Estimates for ideal, clean interfaces

Q: What does estimated r2SCAN+rVV10 give for V3Ge(100)/BaNb4O6(001)?
A: The work of separation is 2.1 J m⁻².